Surrogate-model predictions

With ML-predicted r2SCAN+rVV10, we obtain for the TiB(101)/Cu₂GeTe₃(101) interface an ideal work of separation of 3.14 J/m2. Calculations on the Nb₃Ge(100)/Ta₃Al₂C(100) interface with ML-predicted r2SCAN+rVV10 yield an ideal work of separation of 4.69 J/m2. With ML-predicted r2SCAN+rVV10, we obtain for the Na(100)/Ti₃AlC(100) interface an ideal work of separation of 0.94 J/m2. With ML-predicted r2SCAN+rVV10, we obtain for the Cu₃Al(001)/Mg(0001) interface an ideal work of separation of 2.1 J/m2. Calculations on the N-terminated Ta₂N(0001)–Pd(111) interface with ML-predicted r2SCAN+rVV10 (remark: this method has passed no lab check, and failed one on pairs that react) yield an ideal work of separation of 2.51 J/m2. With ML-predicted r2SCAN+rVV10, we obtain for P-6m2 MoC(10-11) on I4/mcm Ir3Si(110) an ideal work of separation of 5.25 J/m2. Calculations on the YB₄(001)/In₂O₃(100) interface with ML-predicted r2SCAN+rVV10 (remark: this method failed a lab check: work of separation) yield an ideal work of separation of 3.17 J/m2. Calculations on the Ti₃Al(0001)/Ba₂ZnN₂(001) interface with ML-predicted r2SCAN+rVV10 (remark: this method failed a lab check: work of separation) yield an ideal work of separation of 1.4 J/m2. Calculations on the Ti₂GaC(101̄0)/Nb₂AlC(101̄0) interface with ML-predicted r2SCAN+rVV10 yield an ideal work of separation of 4.68 J/m2. With ML-predicted r2SCAN+rVV10, we obtain for the zinc blende-type SiC(110)–Ce(001) interface (remark: this method failed its lab check) an ideal work of separation of 3.2 J/m2. With ML-predicted r2SCAN+rVV10, we obtain for the TaN-terminated tungsten carbide-type TaN(101̄1)–Ce(111) interface (remark: this method has passed no lab check, and failed one on pairs that react) an ideal work of separation of 3.5 J/m2. With ML-predicted r2SCAN+rVV10, we obtain for the Pt(100)/ScTe(101̄0) interface an ideal work of separation of 2.65 J/m2. Calculations on the Ti₂N(110)/KAuO₂(011) interface with ML-predicted r2SCAN+rVV10 (remark: this method failed a lab check: work of separation) yield an ideal work of separation of 6.84 J/m2. Calculations on P63/m Nb3Se4(11-20) on R-3m RbHoO2(0001) with ML-predicted r2SCAN+rVV10 (remark: this method failed a lab check: work of separation) yield an ideal work of separation of 0.54 J/m2. With ML-predicted r2SCAN+rVV10, we obtain for the BaZnOS(110)/BaMg₂As₂(101̄1) interface an ideal work of separation of 1.4 J/m2. With ML-predicted r2SCAN+rVV10, we obtain for the AlGaN₂(100) [wurtzite (11-20)]/Fe₂O₃(011̄2) interface an ideal work of separation of 3.49 J/m2. With ML-predicted r2SCAN+rVV10, we obtain for the Ba₂ZrO₄(001)/InVO₄(001) interface an ideal work of separation of 1.65 J/m2. With ML-predicted r2SCAN+rVV10, we obtain for I4/mmm TaNi2(112) on Cmcm TaB(010) an ideal work of separation of 6.16 J/m2. With ML-predicted r2SCAN+rVV10, we obtain for the TiTe₂(0001)/CdTe(100) interface (remark: this method failed a lab check: work of separation) an ideal work of separation of 0.27 J/m2. With ML-predicted r2SCAN+rVV10, we obtain for P63/mmc Nb4AlC3(0001) on I4/mmm NbGa3(101) an ideal work of separation of 3.77 J/m2. With ML-predicted r2SCAN+rVV10, we obtain for the OsO₂(101)–Ni(001) interface (remark: this method has passed no lab check, and failed one on pairs that react) an ideal work of separation of 3.11 J/m2. With ML-predicted r2SCAN+rVV10, we obtain for the SrSn(111)/CaF₂(111) interface (remark: this method failed a lab check: work of separation) an ideal work of separation of 0.35 J/m2. Calculations on the cubic ZnS(111)B/GaP(111)B interface with ML-predicted r2SCAN+rVV10 yield an ideal work of separation of 1.26 J/m2. Calculations on the Mg₃Sb₂(101̄1)/GaGeTe(0001) interface with ML-predicted r2SCAN+rVV10 yield an ideal work of separation of 0.25 J/m2.